Crystal; Symmetry; System; Functional; Remark; Result
AuGaSnSe4; I-4; -; ML-DFT (r2SCAN); -; ε∞ (r2SCAN) 9.5
Ag2MgSiSe3S; Cm; N_S defect; ML-r²SCAN with HSE06 band edges; further charges may be stable; acceptor level (0/-) above Ev 0.28 eV
Fd-3m La2Zr2O7(110) on R3m GeTe(11-20); -; -; ML-r²SCAN+rVV10 with HSE06 band edges; -; ΔEv (film relative to the substrate) -3.15 eV
Zr2Si on InP(110); -; -; ML-DFT (r2SCAN); -; specific interfacial energy -0.04 J m-2
GaP–In0.375Al0.3125Ga0.3125P heterointerface, strained to Al0.125Ga0.875P (001); -; -; ML-HSE06 + SOC; this method failed a lab check; ΔEc (second layer relative to the first layer) -0.28 eV
Rh3Te2 on 3C-SiC(110); -; -; ML-r²SCAN with HSE06 band edges; this method failed a lab check; n-type SBH 0.67 eV
SrPbCl4; P6_3mc; -; ML-r²SCAN+rVV10; -; K0 31.1 GPa
W23TcN48; C222; -; ML-DFT (r2SCAN); -; formation energy per atom -0.24 eV atom⁻¹
Mg; I4/mmm; dilute limit of Zn doping; ML-DFT (r2SCAN); -; E_sol relative to the pure solute element 0.02 eV
Os(0001) on BaWO4(001) (scheelite structure); -; -; ML-r²SCAN+rVV10; this method failed a lab check; work of separation 0.86 J m-2
Si–AlSb0.1875As0.8125 heterointerface, strained to InP (001); -; -; ML-HSE06 + SOC; this method failed a lab check; ΔEv (first layer relative to the second layer) 0.28 eV
Ba4Sb2Te; I4/mmm; -; ML-r²SCAN+rVV10; -; shear modulus 14.6 GPa
Rb3Br2Cl; P-4; -; ML-DFT (r2SCAN); -; K0 13.7 GPa
amorphous S22Ga4Ge7Se67; -; -; ML-hybrid DFT (HSE06); a learned potential made the glass; estimated gap without tail states 2.29 eV
tetragonal SnF4(001) deposited on tetragonal HgCdTe2(100) [zincblende (110)]; -; -; ML-r²SCAN+rVV10 with HSE06 band edges; -; ΔEv (film relative to the substrate) -5.68 eV
Li3Mg2PaSe6; C2/m; Pa and Mg on each other's sites, charge: 0; ML-DFT (r2SCAN); -; total energy change on exchanging the positions of two nearby atoms 0.77 eV
LaIr2GaSi; P4/nmm; -; ML-DFT (r2SCAN); -; shear modulus 52 GPa
ScHfAg6; Pmm2; -; ML-DFT (r2SCAN); -; bulk resistivity at room temperature 21.0 μΩ-cm
Tl3GeAsSe5; P-1; -; ML-r²SCAN+rVV10; -; effective mass of holes 1.09 m_0
SrAg6Al6; Immm; -; ML-DFT (r2SCAN); -; ωp 4.85 eV
crystalline RuW on amorphous ZrO2; -; -; ML-DFT (r2SCAN); a learned potential made the glass; work of separation W_sep without relaxation 2.91 J m-2
Nb; -; dilute limit of Au doping; ML-DFT (r2SCAN); -; E_sol relative to the pure solute element -0.66 eV
body-centered tetragonal In(110) on rhombohedral Bi2Te3(0001); -; -; ML-r²SCAN+rVV10 with HSE06 band edges; this method failed a lab check; n-type SBH -0.80 eV
NiAl(110) on ZnF2(110) (rutile structure); -; -; ML-r²SCAN+rVV10; this method failed a lab check; work of separation 0.74 J m-2
cubic NaCl(100) deposited on zircon-type HfSiO4(100); -; -; ML-r²SCAN+rVV10 with HSE06 band edges; -; ΔEv (film relative to the substrate) 0.52 eV
Y2ZnAl5; Amm2; -; ML-DFT-PBEsol; -; bulk resistivity at room temperature 18.0 μΩ-cm
amorphous La0.59Ta0.41O1.91; -; -; ML-r²SCAN+rVV10; a learned potential made the glass; tensile modulus 85 GPa
(112) LiCuBe6Al surface; I4_1md; -; ML-DFT-PBEsol; -; work function Φ 4.24 eV
Sc8ZnGa2; C2/m; -; ML-DFT (r2SCAN); -; formation energy per atom -0.30 eV atom⁻¹
Au2InAl; P21/m; (100) surface; ML-DFT (r2SCAN); -; work function Φ 4.30 eV
InP–Ga0.4375Al0.5625As heterointerface, strained to InAs (001); -; -; ML-HSE06 + SOC; this method failed a lab check; ΔEc (second layer relative to the first layer) 0.31 eV
Tl6UO6; R-3; (10-11) surface; ML-DFT (r2SCAN); -; ionization potential 4.81 eV